Estimates, from a fitted model

For each compound: ML-estimated C44 [gigapascals]; ML-estimated Debye temperature Θ_D [K]; ML-estimated heat of formation [eV atom⁻¹]; ML-estimated elastic modulus E [gigapascals]; ML-estimated total thermal conductivity [W/(m K)]
La₂B₅F₂₁ = 13.8 320 -3.51 47.3 2.75
Sb₀.₇Sn₀.₃ (#166) = 30.7 200 -0.04 57 17.0
Ga0.8Mo0.2 = 71 340 -0.19 166 6.4
RbLu₂ = 8.9 120 0.08 20.4 7.1
AsIrPd (#129) = 54 270 -0.36 157 13.2
Zn₁₂Mg = 37.0 330 -0.07 108 56
Rh₀.₈₂Ru₀.₁₈ = 176 480 0.01 385 113
Pt0.89Pb0.11O2 = 80 360 -0.63 191 19.6
Hf₂Sn = 65 270 -0.52 166 13.0
Fm-3m Sc0.98V0.02S = 43.8 460 -2.12 149 23.1
AgBr0.8Cl0.2 = 6.9 150 -0.53 22.5 0.61
P63/mmc Re0.6Rh0.4 = 192 450 -0.19 479 59
YAu3 = 38.1 190 -0.66 90 37.2
Ti(CrO₄)₂ = 27.8 380 -2.03 71 3.23
FeIn₂O₄ = 66 410 -1.79 143 7.4
NaLiWO4 = 34.0 360 -2.34 73 2.25
Sn₀.₈₁Gd₀.₁₉O₁.₉₀₉ = 75 470 -2.29 213 7.5
Na3Tl2F5 = 16.9 240 -2.40 43.5 1.20
SrY₂PdO₅ = 69 430 -3.04 181 2.49
Mn₃Sc₂(SiO₄)₃ = 76 640 -3.08 192 3.81
FeO₂Ga = 61 480 -1.75 173 9.6
RbOs₃Cl₁₂Br = 6.7 140 -0.80 16.6 0.95
KSrF₃ = 17.0 340 -3.69 57 3.16
Li₇Fe₃Br₁₃ = 10.4 200 -1.41 26.7 1.06